Surrogate-model predictions

estimated HSE06 gives the Al_Ge-Fe_Ge complex in germanium a binding energy of the -1 complex of 0.07 eV.
ML-HSE06 predicts that substitutional gallium on the zirconium sublattice paired with molybdenum at a zirconium site in baddeleyite (ZrO2) has an association energy for Ga_Zr(0) + Mo_Zr(+2) → Ga_Zr–Mo_Zr(+2) of 0.33 eV.
ML-HSE06 predicts that C substituting for O adjacent to the Na_i defect in bixbyite In2O3 has an energy released by the reaction C_O(+2) + Na_i(+1) → C_O–Na_i(+3) of -0.56 eV.
estimated HSE06 gives a complex of a Nb atom occupying a Zn site and substitutional Si on the Zn sublattice in wurtzite ZnO a neutral binding energy of -0.92 eV.
ML-HSE06 gives tin substituting for tungsten next to strontium substituting for tungsten in 2H-WSe2 a binding energy when E_F lies at mid-gap of 0.52 eV.
ML-HSE06 predicts that In on Ga's site next to interstitial N in zinc-blende GaAs has a binding energy (positive if they attract) (In_Ga(0) + N_i(-1) → In_Ga–N_i(-1)) of 0.06 eV.
ML-HSE06 predicts that a complex of a Co interstitial and an extra, interstitial O atom in cuprite Cu2O has a binding energy (positive if they attract) (Co_i(+1) + O_i(0) → Co_i–O_i(+1)) of 0.93 eV.
ML-HSE06 predicts that substitutional I on the Si site paired with Zn on the Si sublattice at nearest-neighbour distance in diamond cubic Si (Fd-3m) has a binding energy (positive if they attract) (I_Si(+2) + Zn_Si(-2) → I_Si–Zn_Si(0)) of 2.61 eV.
estimated hybrid DFT (HSE06) predicts that vanadium at the Si position complexed with vanadium at the Si position in 4H-silicon carbide (No. 186) has a binding energy (positive if they attract) (vanadium_Si(-1) + vanadium_Si(-1) → vanadium_Si–vanadium_Si(-2)) of -0.22 eV.
estimated HSE06 predicts that a complex of copper replacing a cerium atom and antimony on the cerium site in fluorite CeO2 has an association energy for Cu_Ce(-3) + Sb_Ce(+1) → Cu_Ce–Sb_Ce(-2) of 0.79 eV.
ML-HSE06 gives C in place of one O atom next to substitutional K on the Hf sublattice in HfZrO4 (Pc) (an ordered alloy) an association energy for C_O(+2) + K_Hf(-3) → C_O–K_Hf(-1) of 2.2 eV.
surrogate HSE06 gives a complex of Zr replacing an Al atom and a Cl interstitial in α-Al2O3 (R-3c) a Fermi-level-dependent binding energy at mid-gap of 1.02 eV.
estimated HSE06 gives Lu occupying one Hf site next to the Hf monovacancy in monoclinic HfO2 (P21/c) a binding energy (positive if they attract) (Lu_Hf(-1) + v_Hf(-4) → Lu_Hf–v_Hf(-5)) of -0.67 eV.
ML-predicted HSE06 predicts that a complex of Ta substituting for Zn and interstitial H in zinc-blende ZnS (F-43m) has a neutral binding energy of 2.3 eV.
ML-estimated HSE06 gives the N_O-Re_La complex in hexagonal La2O3 a binding energy of the pair in charge state -2 of 0.59 eV.
surrogate HSE06 gives Bi on Si's site next to Ta on Si's site in zinc-blende SiGe (an ordered alloy) an energy lowering upon pairing, Bi_Si(+1) + Ta_Si(0) → Bi_Si–Ta_Si(+1) of 0.09 eV.
ML-predicted HSE06 predicts that B on Si's site next to interstitial N in α-quartz SiO2 has a binding energy for B_Si(-1) + N_i(+1) → B_Si–N_i(0) of 2.75 eV.
ML-predicted HSE06 gives substitutional Hf on the Ti site directly beside In on the Ti sublattice in anatase TiO2 (I41/amd) an energy gain upon Hf_Ti(0) + In_Ti(+1) → Hf_Ti–In_Ti(+1) of 0.03 eV.
surrogate HSE06 predicts that the nearest-neighbour configuration of Ta occupying one Y site and a single Zn atom replacing Y in cubic Y2O3 (Ia-3) has an energy lowering upon pairing, Ta_Y(+2) + Zn_Y(0) → Ta_Y–Zn_Y(+2) of 0.5 eV.
ML-predicted HSE06 predicts that a fluorine interstitial beside a N_O substitution in rutile SnO2 (P42/mnm) has a binding energy of the complex formed via N_O(+4) + F_i(0) → N_O–F_i(+4) of 1.84 eV.
ML-HSE06 gives the 1NN complex of Nb on the Si sublattice with substitutional K on the Si site in β-Si3N4 an energy gain upon K_Si(-3) + Nb_Si(0) → K_Si–Nb_Si(-3) of 0.58 eV.
ML-HSE06 gives interstitial F beside a Mn_Sn substitution in alpha-SnO a fixed-charge binding energy for Mn_Sn(+1) + F_i(-1) → Mn_Sn–F_i(0) of 0.57 eV.
surrogate HSE06 predicts that substitutional chlorine on the sulfur sublattice paired with potassium in place of one molybdenum atom in bulk 2H-MoS2 has a binding energy (positive if they attract) (Cl_S(+1) + K_Mo(-2) → Cl_S–K_Mo(-1)) of 1.74 eV.
ML-HSE06 gives the Sb_In-Zr_Ga pair in crystalline InGaZnO4, with Ga and Zn ordered in rows a binding energy in the neutral charge state of -0.47 eV.
ML-predicted HSE06 gives Sn at a site normally held by Ge with substitutional Sn on the Ge site as its nearest neighbour in argutite (GeO2) a pair binding energy at total charge 0 of -0.11 eV.
ML-predicted HSE06 predicts that a nearest-neighbor pair of Mo replacing a Si atom and a La atom occupying a Si site in HfSiO4 (I41/amd) has a pair binding energy (La_Si(-1) + Mo_Si(+1) → La_Si–Mo_Si(0)) of 0.47 eV.
estimated HSE06 gives substitutional Sn on the Ga site adjacent to As on the Ga sublattice in wurtzite GaN a binding energy of the +3 complex of -0.9 eV.
ML-HSE06 gives the V_In defect with Sb substituting for Ga as its nearest neighbour in CuAu-I ordered InGaAs2 (P-4m2) (an ordered alloy) a binding energy for Sb_Ga(+2) + v_In(-1) → Sb_Ga–v_In(+1) of 0.8 eV.
ML-HSE06 predicts that the Ba_B-Ni_i pair in zinc-blende BAs has a Fermi-level-dependent binding energy at the conduction band's bottom of 0.3 eV.
ML-estimated HSE06 gives a nearest-neighbor pair of a V_Ca vacancy and a Si_F substitution in fluorite CaF2 an energy gain upon Si_F(0) + v_Ca(-2) → Si_F–v_Ca(-2) of 1.35 eV.
ML-HSE06 predicts that the nearest-neighbour configuration of the As-on-C substitution and a single Co interstitial in diamond has a fixed-charge binding energy for As_C(0) + Co_i(-1) → As_C–Co_i(-1) of 2.17 eV.
ML-predicted HSE06 predicts that a complex of a vacancy left by a missing W atom and substitutional Al on the W site at nearest-neighbour separation in 2H-WS2 (P63/mmc) has a stabilization energy of the pair in Al_W(-2) + v_W(-1) → Al_W–v_W(-3) of 0.41 eV.